Estimated by a model fitted to DFT

ML-estimated r²SCAN+rVV10 gives Cu2SnTe3 (010)/SnF3 (110) (remark: this method failed a lab check: work of separation) an ideal work of separation of 0.33 J/m2. ML-estimated r²SCAN+rVV10 gives Ge (111)/CaBr2 (010) an ideal work of separation of 0.52 J/m2. ML-estimated r²SCAN+rVV10 predicts that the ZrSi (111) (FeB type)/Ga (010) interface (remark: this method has passed no lab check, and failed one on pairs that react) has an ideal work of separation of 2.29 J/m2. ML-estimated r²SCAN+rVV10 predicts that Sr2Nb5O9 (001)/LaCuOSe (102) (remark: this method failed a lab check: work of separation) has an ideal work of separation of 1.2 J/m2. ML-estimated r²SCAN+rVV10 gives K2PtS2 (011)/CdGeAs2 (100) an ideal work of separation of 0.48 J/m2. ML-estimated r²SCAN+rVV10 gives Fm-3m CoSi2(111) on Pm-3m LaMg(110) an ideal work of separation of 2.95 J/m2. ML-estimated r²SCAN+rVV10 gives P-3m1 Co2AlSi2(0001) on P63mc CdBr2(0001) [4H polytype] (remark: this method failed a lab check: work of separation) an ideal work of separation of 0.26 J/m2. ML-estimated r²SCAN+rVV10 predicts that the Sb2O3 (100) (valentinite type)/Co (0001) interface (remark: this method failed a lab check: a work of adhesion's change between two substrates) has an ideal work of separation of 0.67 J/m2. ML-estimated r²SCAN+rVV10 gives Lu (0001)/ZrSiSe (001) an ideal work of separation of 2.07 J/m2. ML-estimated r²SCAN+rVV10 gives the C-terminated WC (0001) (tungsten carbide type)/Be (0001) interface (remark: this method has passed no lab check, and failed one on pairs that react) an ideal work of separation of 6.05 J/m2. ML-estimated r²SCAN+rVV10 gives TiTc (100)/CaCd2As2 (0001) (remark: this method failed a lab check: work of separation) an ideal work of separation of 2.28 J/m2. ML-estimated r²SCAN+rVV10 predicts that MgGeN2 (100)/Cu2CdSiSe4 (110) has an ideal work of separation of 0.68 J/m2. ML-estimated r²SCAN+rVV10 gives P4/mmm MnPd(001) on Im-3m W(110) an ideal work of separation of 4.57 J/m2. ML-estimated r²SCAN+rVV10 gives La2O2Se (01-11)/MgI2 (01-11) an ideal work of separation of 0.88 J/m2. ML-estimated r²SCAN+rVV10 gives Ni3S2 (21-31)/V (100) an ideal work of separation of 4.12 J/m2. ML-estimated r²SCAN+rVV10 gives Im-3m Fe(110) on P63/mmc V2AlC(0001) an ideal work of separation of 5.49 J/m2. ML-estimated r²SCAN+rVV10 gives Ni3Si (100)/CaGeN2 (001) (remark: this method failed a lab check: work of separation) an ideal work of separation of 3 J/m2. ML-estimated r²SCAN+rVV10 predicts that RbCaF3 (100)/CdTe (100) has an ideal work of separation of 0.51 J/m2. ML-estimated r²SCAN+rVV10 gives NaInS2 (10-11)/ZnCO3 (10-14) an ideal work of separation of 0.39 J/m2. ML-estimated r²SCAN+rVV10 predicts that FeNi (101)/CoAsS (100) (remark: this method failed a lab check: work of separation) has an ideal work of separation of 2.36 J/m2. ML-estimated r²SCAN+rVV10 predicts that P4/mmm PdHg(111) on C2/m Pt3Si(11-1) has an ideal work of separation of 2.71 J/m2. ML-estimated r²SCAN+rVV10 predicts that Fm-3m TaN(100) on P-6m2 NbN(10-10) has an ideal work of separation of 2.73 J/m2. ML-estimated r²SCAN+rVV10 predicts that P63/mmc Ti(10-10) on P42/mnm RuO2(100) has an ideal work of separation of 7.91 J/m2. ML-estimated r²SCAN+rVV10 gives YGa2 (0001)/CaAg (001) an ideal work of separation of 1.8 J/m2.